Properties predicted by machine learning for real and hypothetical materials (not first-principles results)

1. Ca3Cr [P6_3/mcm, No. 193]: ML-r2SCAN+rVV10 plasma frequency 2.20 eV
2. TiTeO4 [Pna21]: ML-r2SCAN electronic permittivity by r2SCAN 5.82
3. Ta2N(10-10) [P-31m] on AlP(110) [F-43m]: ML-r2SCAN+rVV10 with HSE06 band edges (remark: this method failed a lab check) electron barrier 0.73 eV
4. Nb4RhS8 [P6_3/mmc, No. 194]: ML-r2SCAN plasma frequency 1.79 eV
5. CaCdO6Ti2 [R3, No. 146], temperature: 300: ML-r2SCAN mean lattice thermal conductivity with one isotope of each element at 300 K by the Boltzmann equation in r2SCAN 5.0 W/(m K)
6. BeIn2Sb4Ti [I-42m, No. 121]: ML-r2SCAN+rVV10, quasi-harmonic to first order mean linear thermal expansion at 300 K by r2SCAN 5.6 10⁻⁶/K
7. K3Mo2NpO10 (010) surface [P-1, No. 2]: ML-r2SCAN+rVV10 ionization energy 4.56 eV
8. B4Os5Pt (10-12) surface [P-6m2, No. 187]: ML-r2SCAN surface energy 3.02 J/m²